Machine-learning estimates, not calculations

1. BaAg2 (011)/CuInSe2 (101) interface: estimated r2SCAN+rVV10 (remark: this method failed a lab check: work of separation) W_sep 1.23 J/m2
2. TaMoN (001)/Cu2GeTe3 (101) interface: estimated r2SCAN+rVV10 W_sep 1.19 J/m2
3. AuZn (100)/Pd13Te3 (100) interface: estimated r2SCAN+rVV10 W_sep 3.63 J/m2
4. MoP (10-10)/RuGa2 (010) interface: estimated r2SCAN+rVV10 (remark: this method failed a lab check: work of separation) W_sep 2.62 J/m2
5. cubic CdS (110)/YCuS2 (100) interface: estimated r2SCAN+rVV10 W_sep 0.44 J/m2
6. KCl (100)/Sc2O3 (100) interface: estimated r2SCAN+rVV10 W_sep 0.85 J/m2
7. FeB (210)/TaB2 (10-11) interface: estimated r2SCAN+rVV10 W_sep 3.04 J/m2
8. P63/mmc Ru2B3(10-10) on F-43m InAs(110): estimated r2SCAN+rVV10 (remark: this method failed a lab check: work of separation) W_sep 1.62 J/m2